| Crystal | Method | Grain-boundary segregation free energy ΔG_seg [eV] |
|---|---|---|
| Fe in Ta at 850 K | ML-DFT-r2SCAN | -0.92 |
| Re solute in Cu at 700 K | ML-DFT-r2SCAN | -0.26 |